Neural-network predictions for materials that may not exist.

ML-HSE run on amorphous Ga25S75 (remark: a learned potential made the glass) finished: predicted band gap Eg excluding band-tail states = 2.4 eV
ML-r2SCAN+D3 run on amorphous Ga0.09Si0.06As0.27S0.58 (remark: a learned potential made the glass) finished: predicted band gap Eg excluding band-tail states = 2.0 eV
ML-r2SCAN+D3 run on amorphous Si0.11Sb0.3Te0.07S0.52 (remark: a learned potential made the glass) finished: predicted band gap Eg excluding band-tail states = 1.8 eV
ML-HSE run on amorphous Ga0.33Si0.1S0.57 (remark: a learned potential made the glass) finished: predicted band gap Eg excluding band-tail states = 3.1 eV
ML-r²SCAN run on amorphous Si0.73Ta0.19Mg0.08O2.02 (remark: a learned potential made the glass) finished: predicted energy gap including band tails = 3.8 eV
ML-HSE run on amorphous Ge0.22Si0.09Sb0.69 (remark: a learned potential made the glass) finished: predicted band gap Eg excluding band-tail states = 1.3 eV
ML-r2SCAN+D3 run on amorphous As17Ge10Te60Se13 (remark: a learned potential made the glass) finished: predicted band gap Eg excluding band-tail states = 1.1 eV
ML-HSE run on amorphous Se59Ti41 oxide (remark: a learned potential made the glass) finished: predicted energy gap including band tails = 3.9 eV
ML-HSE run on amorphous Y0.43Al0.32Si0.25O1.63 (remark: a learned potential made the glass) finished: predicted energy gap including band tails = 5.5 eV
ML-HSE run on amorphous Si0.67Mg0.33O1.67 (remark: a learned potential made the glass) finished: predicted energy gap including band tails = 5.5 eV
ML-r²SCAN run on amorphous silicon yttrium tantalum oxynitride (Y/(Si+Y+Ta) = 0.19, Ta/(Si+Y+Ta) = 0.06, N/(N+O) = 0.38) (remark: a learned potential made the glass) finished: predicted energy gap including band tails = 3.1 eV
ML-HSE run on amorphous Si0.12Se0.88 (remark: a learned potential made the glass) finished: predicted band gap Eg excluding band-tail states = 2.4 eV